| Crystal | Symmetry | Case | Method | Remark | Result |
|---|---|---|---|---|---|
| Cu$_{2}$PO$_{5}$ | I-4m2, No. 119 | - | ML-DFT-r2SCAN | - | distance to the next valence band of its spin 0.045 eV |
| Ba$_{2}$MgAu$_{6}$Al | R-3m, No. 166 | - | ML-DFT-r2SCAN | - | states at the Fermi level 0.406 per eV per atom |
| Ba$_{2}$Ti$_{4}$O$_{9}$F$_{2}$ | C2/m, No. 12 | at 300 K | ML-DFT-r2SCAN | - | median speed (heat carriers) 3.05 km/s |
| LiZnSiO$_{3}$(OH) | P2$_{1}$2$_{1}$2$_{1}$, No. 19 | - | ML-DFT-r2SCAN | - | largest thickness coupling k2 0.28 % |
| Fr$_{5}$HBr$_{4}$ | I4/mmm, No. 139 | - | ML-r²SCAN+rVV10 | - | distance to the next conduction band 0.50 eV |
| Sc$_{2}$Mo$_{3}$ | I4/mmm, No. 139 | - | ML-DFT-r2SCAN | - | interband ε2 (3 eV) 19.7 |
| Y2Cs2Si | C2/c | - | ML-DFT-r2SCAN | - | interband ε2 (1 eV) 14.7 |
| Ba4Ca4MnAl2Pd | I4/mmm | - | ML-DFT-r2SCAN | - | elastic constant (C44) 12.6 GPa |
| K$_{3}$Cd$_{2}$Mo$_{6}$H$_{5}$I$_{18}$ | I4/mmm, No. 139 | - | ML-r²SCAN+rVV10 | - | electron mass (in the ab plane) 1.33 m_e |
| Pd$_{6}$AuBi$_{2}$ | P-62m, No. 189 | - | ML-DFT-r2SCAN | - | highest plasma frequency 4.54 eV |
| Ca$_{2}$Ni$_{4}$ZnSi$_{3}$ | P-4m2, No. 115 | - | ML-DFT-r2SCAN | - | resistivity times mean free path 11.2 ×10⁻¹⁶ Ω m² |
| PuAm2Fe17O30 | P1 | - | ML-r²SCAN+U | - | magnetisation 0.288 T |
| FeOI | I4/mmm, No. 139 | - | ML-DFT-r2SCAN | - | electron mass (in the ab plane) 3.6 m_e |
| YScNpO$_{6}$ | P-31c, No. 163 | - | ML-r²SCAN + SOC | - | valence spin splitting 0.00 meV |
| Mn3NP | Cmcm | - | ML-DFT-r2SCAN | - | lowest plasmon 19.0 eV |
| Cu$_{2}$O(110) covered by NaLuS$_{2}$(10-14) | - | - | ML-r²SCAN+rVV10 | - | shortest distance across 2.12 Å |
| PtS2 | R-3m | F on S's site, in the growth that favours it most | ML-r²SCAN+rVV10 with HSE06 band edges | further charges may be stable | formation energy with Fermi level at valence band top (charge -1) 2.84 eV |
| SrTa2O6 | Pnma | interstitial Fe | ML-r²SCAN, against HSE06's band edges | - | defect's deepest level, from the nearer band edge 1.79 eV |
| BaHo$_{2}$PdO$_{5}$ | P4/mbm, No. 127 | - | ML-GW (G0W0@r²SCAN) | 4f levels left out | estimated least direct gap with spin-orbit coupling 4.24 eV |
| Y$_{6}$Sb$_{3}$As$_{2}$Te | C2/m, No. 12 | - | ML-r²SCAN+rVV10 | - | elastic constant (C11) 141 GPa |
| Y$_{5}$AlCu$_{2}$BiRh$_{8}$ | P-3m1, No. 164 | - | ML-DFT-r2SCAN | - | volume 17.6 Å³ per atom |
| C3H9Li2NO7S | P-1 | - | ML-r²SCAN + SOC | - | conduction spin splitting 0.0 meV |
| Mg2Co3Ag2GePt24 | P4/mbm | - | ML-DFT-r2SCAN | - | resistivity times mean free path along best axis 10.5 ×10⁻¹⁶ Ω m² |
| MnAs$_{2}$O$_{6}$ | Cm, No. 8 | at 300 K | ML-r²SCAN+U | - | heat capacity weighted anharmonic linewidth percent of frequency 2.66 |